{"compound": "monoclinic Co₂Mg₇O₁₀Sr", "space_group": "No. 12", "method": "ML-r2SCAN+U+rVV10", "average effective mass of holes [m_0]": 6.1}